1. Bi4O7 (010) deposited on Xe (111): ML-r2SCAN+rVV10 with HSE06 band edges valence-band offset (Bi4O7 minus Xe) 2.9 eV
2. cubic CdSe (110) deposited on cubic CdSe (111)A, lattice match 2: ML-r2SCAN+rVV10 with HSE06 band edges valence-band offset (film minus the substrate) 0.1 eV
3. ScPtSb (110) deposited on PdF4 (110): ML-r2SCAN+rVV10 with HSE06 band edges valence-band offset (ScPtSb minus PdF4) 2.3 eV
4. MnTe (11-20) deposited on Ge (110): ML-r2SCAN+rVV10 with HSE06 band edges valence-band offset (MnTe minus Ge) -0.5 eV
5. La2Zr2O7 (110) deposited on CrN (100): ML-r2SCAN+rVV10 with HSE06 band edges valence-band offset (La2Zr2O7 minus CrN) -2.5 eV
6. TiO2 (101) (I41/amd) deposited on LaYO3 (100): ML-r2SCAN+rVV10 with HSE06 band edges valence-band offset (TiO2 minus LaYO3) -0.4 eV
7. Ibam Ba2ZnBi2(011) on F-43m GaP(110): ML-r2SCAN+rVV10 with HSE06 band edges valence-band offset (Ba2ZnBi2 minus GaP) 1.2 eV
8. AgCuS (010) deposited on trigonal SiO2 (10-10): ML-r2SCAN+rVV10 with HSE06 band edges valence-band offset (AgCuS minus SiO2) 3.9 eV
9. BaB2O4 (11-20) deposited on GaAs (110): ML-r2SCAN+rVV10 with HSE06 band edges valence-band offset (BaB2O4 minus GaAs) -3.6 eV
10. La4O4Se3 (100) deposited on SnTe (110): ML-r2SCAN+rVV10 with HSE06 band edges valence-band offset (La4O4Se3 minus SnTe) -1.6 eV
11. LiBr (100) deposited on La4Ti3O12 (10-14): ML-r2SCAN+rVV10 with HSE06 band edges valence-band offset (LiBr minus La4Ti3O12) 0.2 eV
12. SrBr2 (110) deposited on LaCuOS (001): ML-r2SCAN+rVV10 with HSE06 band edges valence-band offset (SrBr2 minus LaCuOS) -2.4 eV
13. InNbO4 (010) deposited on ZrS2 (0001): ML-r2SCAN+rVV10 with HSE06 band edges valence-band offset (InNbO4 minus ZrS2) -0.8 eV
14. Fm-3m PbS(100) on R-3c TeO3(0001), fit 3: ML-r2SCAN+rVV10 with HSE06 band edges valence-band offset (PbS minus TeO3) 3.1 eV
15. MgPSe3 (0001) deposited on MgIn2S4 (100): ML-r2SCAN+rVV10 with HSE06 band edges valence-band offset (MgPSe3 minus MgIn2S4) 0.9 eV
16. Pm-3m Sr3BiN(110) on Fm-3m PbTe(110): ML-r2SCAN+rVV10 with HSE06 band edges valence-band offset (Sr3BiN minus PbTe) 0.9 eV
17. Pr2O2S (01-11) deposited on MgB4 (100): ML-r2SCAN+rVV10 with HSE06 band edges (remark: 4f levels left out) valence-band offset (Pr2O2S minus MgB4) -3.1 eV
18. As2Te3 (201) deposited on CuInS2 (110): ML-r2SCAN+rVV10 with HSE06 band edges valence-band offset (As2Te3 minus CuInS2) 0.2 eV
19. MgAl2Se4 (0001) deposited on Ag2BaS2 (10-11): ML-r2SCAN+rVV10 with HSE06 band edges valence-band offset (MgAl2Se4 minus Ag2BaS2) -0.7 eV
20. Cm AlGa3N4(010) [wurtzite (11-20)] on F-43m SiC(110): ML-r2SCAN+rVV10 with HSE06 band edges valence-band offset (AlGa3N4 minus SiC) -1.0 eV
21. CaO2H2 (0001) deposited on PbS (110): ML-r2SCAN+rVV10 with HSE06 band edges valence-band offset (CaO2H2 minus PbS) -2.5 eV
22. PrAlO3 (0001) deposited on BaAgP (10-10): ML-r2SCAN+rVV10 with HSE06 band edges (remark: 4f levels left out) valence-band offset (PrAlO3 minus BaAgP) -4.1 eV
23. ZnAl2S4 (111) deposited on BeS (111)A, lattice match 2: ML-r2SCAN+rVV10 with HSE06 band edges valence-band offset (ZnAl2S4 minus BeS) 0.1 eV
24. I41/a CaZnF4(112) on P-3m1 Mg3Sb2(10-11): ML-r2SCAN+rVV10 with HSE06 band edges valence-band offset (CaZnF4 minus Mg3Sb2) -6.2 eV
25. Fd-3m Si(100) on I-4 ZnGa2S4(100), fit 2: ML-r2SCAN+rVV10 with HSE06 band edges valence-band offset (Si minus ZnGa2S4) 1.5 eV
26. Pm-3m SrTiO3(100) on P-3m1 MgAl2C2(0001): ML-r2SCAN+rVV10 with HSE06 band edges valence-band offset (SrTiO3 minus MgAl2C2) -2.9 eV
27. AsS2 (100) deposited on cubic GeTe (110): ML-r2SCAN+rVV10 with HSE06 band edges valence-band offset (AsS2 minus GeTe) -1.5 eV
28. rhombohedral MoS2 (0001) deposited on Ba2In2O5 (100): ML-r2SCAN+rVV10 with HSE06 band edges valence-band offset (MoS2 minus Ba2In2O5) -0.1 eV
29. Ba3P2O8 (0001) deposited on BP (111)B: ML-r2SCAN+rVV10 with HSE06 band edges valence-band offset (Ba3P2O8 minus BP) -1.6 eV
30. Pnma Sb2Se3(100) on I-42d MgGeP2(110): ML-r2SCAN+rVV10 with HSE06 band edges valence-band offset (Sb2Se3 minus MgGeP2) -0.2 eV
31. PbTe (111) deposited on BAs (111)B: ML-r2SCAN+rVV10 with HSE06 band edges valence-band offset (PbTe minus BAs) -0.5 eV
32. Zn3P2 (100) deposited on AcOCl (001): ML-r2SCAN+rVV10 with HSE06 band edges valence-band offset (Zn3P2 minus AcOCl) 3.3 eV